Rough figures, taken from calculations and perturbed at random

| Formula | Case | Functional | Remark | (−1/−2) defect level above the top of the valence band [eV] |
|---|---|---|---|---|
| monoclinic hafnium oxide | sulfur–tantalum defect pair (S_{O}–Ta_{Hf}) | approximate HSE | some electrons of S_O–Ta_Hf(-2) may be the host's own; a level of S_O–Ta_Hf may be missing | 5.38 |